ML-r²SCAN gives InMg₅Si₃Ge₂As₃ (space group P2₁, monoclinic) (temperature: 300) a mean lattice thermal conductivity with one isotope of each element at 300 K by the Boltzmann equation in r2SCAN of 2.09 W/(m K).
ML-r²SCAN predicts that YCoO₃ (yttrium orthocobaltite) (space group Pnma, orthorhombic) has a mean electron mass of 1.49 m_e.
ML-r2SCAN with HSE06 band edges predicts that HfPd₃/GaN (0001̄) (remark: this method failed a lab check) has an electron barrier of 1.12 eV.
ML-r2SCAN with HSE06 band edges predicts that the point defect V(O) in WLa₇Rb₂₄Sb₁₆O₄₈ (space group Cm, monoclinic) (remark: further charges may be stable) has a transition level above valence band (+1/0) of 0.76 eV.
ML-r2SCAN+rVV10 gives R-3m SrZrN2(10-14) on I4mm BaSrTi2O6(100) [perovskite (110)] (remark: this method failed a lab check) a work of separation of 1.09 J/m².
ML-r2SCAN+U predicts that AgCo2F9 (space group C2) has a shear modulus of 29.2 GPa.
ML-r2SCAN+U and HSE06 predicts that Mo₃Pb₂O₈ (space group P6₃mc, hexagonal) has an electronic permittivity of 5.66.
ML-r2SCAN+U+rVV10 predicts that MnRb₂Br₃F (space group P2₁, monoclinic) has a hole mass of 8.1 m_e.
ML-r2SCAN+rVV10 predicts that the Nb₂CS₂/single-layer h-BN junction has a unrelaxed work of separation of 0.30 J/m².
ML-r2SCAN+rVV10 with HSE06 band edges predicts that P21/c La2Si2O7(100) on Fm-3m BaF2(111) has a valence offset (film less substrate) of 2.41 eV.
ML-r²SCAN predicts that Ca and Dy on each other's sites in CaDy2O4 (space group Fd-3m) (charge: 0) has an energy to exchange two nearby atoms of 0.54 eV.
ML-r²SCAN predicts that TcMgSi₆₂ (space group R3m, rhombohedral) has a mean electron mass of 0.56 m_e.